Surrogate-model predictions

compound & symmetry & system & functional & remark & result \\
\hline
GaN & - & pair made of a substitutional Si impurity at the N site and a substitutional Sr impurity at the Ga site & ML-predicted hybrid DFT (HSE06) & shallow levels aren't counted & transition level above valence band (-1/-2) 2.37 eV \\
corundum (Al2O3) & - & pair made of a substitutional Re impurity at the Al site and a substitutional S impurity at the O site & ML-estimated hybrid DFT (HSE06) & shallow levels aren't counted & transition level above valence band (0/-1) 6.4 eV \\
ZnTe & - & pair made of a substitutional As impurity at the Te site and a substitutional Na impurity at the Zn site & ML-hybrid DFT (HSE06) & shallow levels aren't counted & transition level above valence band (-1/-2) 0.72 eV \\
MgO & - & pair made of a substitutional Cu impurity at the Mg site and a substitutional Sr impurity at the Mg site & ML-predicted hybrid DFT (HSE06) & shallow levels aren't counted & transition level above valence band (0/-1) 3.64 eV \\
HfO2 & Pca21 & As on O's site next to Mg on Hf's site & ML-estimated hybrid DFT (HSE06) & shallow levels aren't counted & transition level above valence band (+3/+1) 2.29 eV \\
AlN & - & pair made of a substitutional Ge impurity at the Al site and a substitutional In impurity at the Al site & estimated hybrid DFT (HSE06) & shallow levels aren't counted & transition level above valence band (+1/-1) 4.68 eV \\
anatase TiO2 & - & pair made of a substitutional C impurity at the Ti site and a substitutional N impurity at the O site & estimated hybrid DFT (HSE06) & shallow levels aren't counted & transition level above valence band (+3/+2) 2.4 eV \\
monoclinic ZrO2 & P2_1/c & pair made of a substitutional C impurity at the Zr site and a vacancy on the Zr sublattice & ML-hybrid DFT (HSE06) & shallow levels aren't counted & transition level above valence band (0/-1) 1.8 eV \\
c-In2O3 & - & pair made of a substitutional Ca impurity at the In site and a vacancy on the In sublattice & ML-predicted hybrid DFT (HSE06) & shallow levels aren't counted & transition level above valence band (+1/0) 0.98 eV \\
GaAs & - & pair made of a substitutional N impurity at the As site and a substitutional Zr impurity at the Ga site & surrogate hybrid DFT (HSE06) & shallow levels aren't counted & transition level above valence band (+1/0) 1.2 eV \\
zinc blende SiGe & F-43m & pair made of a substitutional B impurity at the Si site and a substitutional K impurity at the Ge site, alloy in an ordered configuration & surrogate hybrid DFT (HSE06) & shallow levels aren't counted & transition level above valence band (+1/0) 0.13 eV \\
β-Si3N4 & - & pair made of the H interstitial and the N self-interstitial & surrogate hybrid DFT (HSE06) & shallow levels aren't counted & transition level above valence band (+2/+1) 0.24 eV \\
cuprite Cu2O & - & pair made of a substitutional Ge impurity at the Cu site and a substitutional Si impurity at the O site & estimated hybrid DFT (HSE06) & shallow levels aren't counted & transition level above valence band (0/-1) 1.94 eV \\
C & Fd-3m & F on C's site next to S on C's site & surrogate hybrid DFT (HSE06) & shallow levels aren't counted & transition level above valence band (+2/+1) 0.1 eV \\
beta-Ga2O3 & - & pair made of a substitutional Mo impurity at the Ga site and a substitutional Sn impurity at the Ga site & ML-predicted hybrid DFT (HSE06) & shallow levels aren't counted & transition level above valence band (+2/+1) 2.8 eV \\
InGaZnO4 & P2/m & pair made of a substitutional Y impurity at the Zn site and a vacancy on the Ga sublattice, alloy in an ordered configuration & ML-hybrid DFT (HSE06) & shallow levels aren't counted & transition level above valence band (-1/-2) 1.38 eV \\
cubic Y2O3 & Ia-3 & Se on O's site next to interstitial H & estimated hybrid DFT (HSE06) & shallow levels aren't counted & transition level above valence band (+3/+1) 1.07 eV \\
InP & - & pair made of a substitutional Hf impurity at the In site and the N interstitial & surrogate hybrid DFT (HSE06) & shallow levels aren't counted & transition level above valence band (+1/0) 0.43 eV \\
Si & - & pair made of substitutional Pt and the N interstitial & surrogate hybrid DFT (HSE06) & shallow levels aren't counted & transition level above valence band (+1/0) 0.34 eV \\
wurtzite ZnO & P63mc & Zn on O's site next to Zr on Zn's site & ML-predicted hybrid DFT (HSE06) & shallow levels aren't counted & transition level above valence band (+6/+4) 0.42 eV \\
4H-SiC & P63mc & Al on Si's site next to Ca on Si's site & ML-hybrid DFT (HSE06) & shallow levels aren't counted & transition level above valence band (-1/-2) 1.34 eV \\
2H-WS2 & - & pair made of a substitutional N impurity at the S site and a substitutional Zn impurity at the W site & ML-hybrid DFT (HSE06) & shallow levels aren't counted & transition level above valence band (-1/-2) 0.75 eV \\
zircon-type HfSiO4 & - & pair made of the H interstitial and the Mn interstitial & ML-estimated hybrid DFT (HSE06) & shallow levels aren't counted & transition level above valence band (+3/+2) 2.46 eV \\
h-BN & P63/mmc & Cd on B's site next to Sr on B's site & ML-predicted hybrid DFT (HSE06) & shallow levels aren't counted & transition level above valence band (+2/+1) 0.31 eV \\